ML estimates for materials that may not exist (not simulated directly).

With ML-HSE06 with spin–orbit coupling, we obtain for the InxGa1−xAs (x = 0.625)/MgS heterojunction, pseudomorphic on InP(110) (remark: this method failed a lab check) a barrier height for holes going from In0.625Ga0.375As to MgS of 2.29 eV.
With ML-HSE06 with spin–orbit coupling, we obtain for In0.1875Al0.8125N/Al0.5Ga0.5N on In0.1875Al0.8125N(10−10) (remark: this method failed a lab check) a barrier height for holes going from In0.1875Al0.8125N to Al0.5Ga0.5N of 0.01 eV.
With ML-HSE06 with spin–orbit coupling, we obtain for the Hg0.1875Zn0.25Cd0.4375Mg0.125Te/CdTe heterojunction, pseudomorphic on CdTe(001) (remark: this method failed a lab check) a barrier height for holes going from Hg0.1875Zn0.25Cd0.4375Mg0.125Te to CdTe of 0.08 eV.
Calculations on AlSb/In0.8125Al0.1875As0.875P0.125 on InP(001) with ML-HSE06 with spin–orbit coupling (remark: this method failed a lab check) yield a barrier height for holes going from AlSb to In0.8125Al0.1875As0.875P0.125 of 0.55 eV.
With ML-HSE06 with spin–orbit coupling, we obtain for the In0.25Ga0.75As0.6875Sb0.3125/InP heterojunction, pseudomorphic on InP(001) (remark: this method failed a lab check) a barrier height for holes going from In0.25Ga0.75As0.6875Sb0.3125 to InP of 0.76 eV.
Calculations on the InxGa1−xSb (x = 0.1875)/InxGa1−xAs (x = 0.75) heterojunction, pseudomorphic on Al0.0625Ga0.9375Sb(110) with ML-HSE06 with spin–orbit coupling (remark: this method failed a lab check) yield a barrier height for holes going from In0.1875Ga0.8125Sb to In0.75Ga0.25As of 0.61 eV.
Calculations on the GaAs1−xSbx (x = 0.25)/AlxGa1−xAs (x = 0.4375) heterojunction, pseudomorphic on GaAs(001) with ML-HSE06 with spin–orbit coupling (remark: this method failed a lab check) yield a barrier height for holes going from GaAs0.75Sb0.25 to Al0.4375Ga0.5625As of 0.65 eV.
Calculations on the InxGa1−xAs (x = 0.5625)/CdxMg1−xS (x = 0.5) heterojunction, pseudomorphic on In0.375Ga0.625As(001) with ML-HSE06 with spin–orbit coupling (remark: this method failed a lab check) yield a barrier height for holes going from In0.5625Ga0.4375As to Cd0.5Mg0.5S of 1.88 eV.
Calculations on InAs0.75Sb0.25/Zn0.8125Cd0.1875Te on GaSb(001) with ML-HSE06 with spin–orbit coupling (remark: this method failed a lab check) yield a barrier height for holes going from InAs0.75Sb0.25 to Zn0.8125Cd0.1875Te of 0.34 eV.
With ML-HSE06 with spin–orbit coupling, we obtain for the Si/InxAl1−xP (x = 0.625) heterojunction, pseudomorphic on GaP(001) (remark: this method failed a lab check) a barrier height for holes going from Si to In0.625Al0.375P of 0.12 eV.
Calculations on the InAs1−xSbx (x = 0.0625)/MgSe1−xTex (x = 0.125) heterojunction, pseudomorphic on InP(001) with ML-HSE06 with spin–orbit coupling (remark: this method failed a lab check) yield a barrier height for holes going from InAs0.9375Sb0.0625 to MgSe0.875Te0.125 of 1.55 eV.
With ML-HSE06 with spin–orbit coupling, we obtain for the InxAl1−xAs (x = 0.5)/InxGa1−xP (x = 0.5625) heterojunction, pseudomorphic on InP(110) (remark: this method failed a lab check) a barrier height for holes going from In0.5Al0.5As to In0.5625Ga0.4375P of 0.05 eV.
Calculations on the In0.125Al0.75Ga0.125As/InxGa1−xP (x = 0.6875) heterojunction, pseudomorphic on InP(001) with ML-HSE06 with spin–orbit coupling (remark: this method failed a lab check) yield a barrier height for holes going from In0.125Al0.75Ga0.125As to In0.6875Ga0.3125P of 0.05 eV.
Calculations on the Zn0.75Cd0.25Se0.25Te0.75/InxGa1−xP (x = 0.3125) heterojunction, pseudomorphic on AlAs0.5625P0.4375(001) with ML-HSE06 with spin–orbit coupling (remark: this method failed a lab check) yield a barrier height for holes going from Zn0.75Cd0.25Se0.25Te0.75 to In0.3125Ga0.6875P of 0.72 eV.
With ML-HSE06 with spin–orbit coupling, we obtain for Al0.4375Ga0.5625As/In0.5Ga0.5As on GaAs(001) (remark: this method failed a lab check) a barrier height for holes going from Al0.4375Ga0.5625As to In0.5Ga0.5As of -0.43 eV.
With ML-HSE06 with spin–orbit coupling, we obtain for the Al0.4375Ga0.5625As0.375P0.625/InxGa1−xP (x = 0.3125) heterojunction, pseudomorphic on Cd0.4375Mg0.5625S0.9375Se0.0625(110) (remark: this method failed a lab check) a barrier height for holes going from Al0.4375Ga0.5625As0.375P0.625 to In0.3125Ga0.6875P of -0.02 eV.